These calculated values have been blurred a little, so none is exact

InGaZnO4 (P2/m), vacancy on the Ga sublattice adjacent to Li at a site normally held by Zn, an ordered alloy; approximate HSE06 (remark: the host may rearrange around Li_Zn–v_Ga(+1); Li_Zn–v_Ga(0) can rearrange into a lower defect; Li_Zn–v_Ga can rearrange into a lower defect); ε(+1/0) above the valence band maximum 0.9 eV
silicon, Se at a Si site; approximate HSE06; ε(+1/0) − E_V 1.12 eV
hafnon, HfSiO4, Al atom occupying a Si site next to a vacancy on the O site; approximate HSE06; (0/-1) level measured from the valence band maximum 4.01 eV
diamond, C vacancy beside substitutional As on the C sublattice; approximate HSE06; thermodynamic +1/0 level above the valence band 0.67 eV
sinoite (Si2N2O), vacancy of N next to a vacancy of Si; approximate HSE06 (remark: v_N–v_Si(-1) can rearrange into a lower defect; v_N–v_Si can rearrange into a lower defect); 0/-1 ionization level above the VBM 1.66 eV
α-Al2O3, hafnium replacing an aluminum atom next to lanthanum at an aluminum site; approximate HSE06; +1/0 level, VBM-referenced 6.48 eV
wurtzite AlN, first-neighbour pair formed by Ca on the Al sublattice and one Hf atom in place of a host Al atom; approximate HSE06; (+2/+1) level measured from the valence band maximum 0.41 eV
α-quartz SiO2, first-neighbour pair formed by Cu at an interstitial site and the Sn_Si substitutional defect; approximate HSE06 (remark: the host may rearrange around Sn_Si–Cu_i(-1)); +1/-1 level, VBM-referenced 3.93 eV
rhombohedral LaAlO3, substitutional Mg on the Al sublattice beside F substituting for O; approximate HSE06; position of the +2/+1 level above the VBM -0.1 eV
HfO2 (Pca21), Sr_Hf-Ta_Hf complex; approximate HSE06 (remark: some electrons of Sr_Hf–Ta_Hf(-4) may be the host's own); -2/-4 thermodynamic level (from VBM) 5.79 eV
cubic ZnTe, substitutional chlorine on the tellurium sublattice next to a hydrogen interstitial; approximate HSE06 (remark: the host may rearrange around Cl_Te–H_i(-2); at or just beyond a band edge in HSE06); transition level for 0/-2 relative to the VBM 1.75 eV
zinc-blende InP (F-43m), substitutional C on the P site and a vacancy left by a missing In atom on neighbouring sites; approximate HSE06 (remark: C_P–v_In(+3) can rearrange into a lower defect; C_P–v_In(+1) can rearrange into a lower defect; C_P–v_In can rearrange into a lower defect); transition level for +3/+1 relative to the VBM -0.07 eV